Machine-learning estimates, not calculations

ML-r2SCAN gives As_int carrying total charge +5 in HfO2 (monoclinic) a migration barrier of 2.83 eV.

surrogate HSE06 gives one C atom in place of a host O atom immediately neighbouring In at a site normally held by Al in α-Al2O3 (remark: shallow levels aren't counted) a transition level above valence band (+4/+3) of 1.57 eV.